Machine-learning estimates, not calculations

formula, functional, remark, result
Ba (110) on top of Mg-terminated MgB2 (0001), estimated r2SCAN+rVV10, "this method has passed no lab check, and failed one on pairs that react", ideal work of separation (W_sep) 1.1 J/m2
P6/mmm NbAu2(11-20) on P63/mmc WSe2(0001), estimated r2SCAN+rVV10, this method failed a lab check: work of separation, separation work 1.1 J/m2
Zn (0001) on top of C54-structured TiSi2 (010), estimated r2SCAN+rVV10, "this method has passed no lab check, and failed one on pairs that react", ideal work of separation (W_sep) 2 J/m2
CrB4 (101) [Pnnm]/Cu3Au (100) [Pm-3m] stack, estimated r2SCAN+rVV10, -, separation work 3.8 J/m2
TaTe2 (20-1) [C2/m]/MgCl2 (0001) [P-3m1] stack, estimated r2SCAN+rVV10, this method failed a lab check: work of separation, separation work 0.2 J/m2
Hf3Te2 (001) [I4/mmm]/KZnF3 (100) [Pm-3m] stack, estimated r2SCAN+rVV10, this method failed a lab check: work of separation, separation work 0.4 J/m2
P4/nmm SnO(001) on Pnma La2TiO5(001), estimated r2SCAN+rVV10, -, separation work 0.5 J/m2
P4/mmm NbRu(101) on P6422 TaSi2(10-11), estimated r2SCAN+rVV10, -, separation work 4.3 J/m2
NdGa2 (0001) [P6/mmm]/ZnTiO3 (0001) [R-3] stack, estimated r2SCAN+rVV10, this method failed a lab check: work of separation, separation work 2.2 J/m2
LaRu2 (110) [Fd-3m]/La2O3 (110) [Ia-3] stack, estimated r2SCAN+rVV10, this method failed a lab check: work of separation, separation work 1.4 J/m2
MgAu (111) [Pm-3m]/ZrO2 (111) [Fm-3m] stack, estimated r2SCAN+rVV10, this method failed a lab check: work of separation, separation work 1 J/m2
BaAu2O4 (112) [I4_1/a]/InSb (110) [F-43m] stack, estimated r2SCAN+rVV10, -, separation work 2.2 J/m2
La(001) on BeAl2O4(101) (olivine structure), estimated r2SCAN+rVV10, this method failed a lab check: a work of adhesion's change between two substrates, ideal work of separation (W_sep) 1.8 J/m2
V (100) [Im-3m]/Dy2O3 (110) [Ia-3] stack, estimated r2SCAN+rVV10, this method failed a lab check: work of separation, separation work 2.2 J/m2
Ti2InN (0001) [P6_3/mmc]/SnSe (010) [Cmcm] stack, estimated r2SCAN+rVV10, this method failed a lab check: work of separation, separation work 2.9 J/m2
RhSi (100) [P2_13]/Co (100) [Fm-3m] stack, estimated r2SCAN+rVV10, -, separation work 3.7 J/m2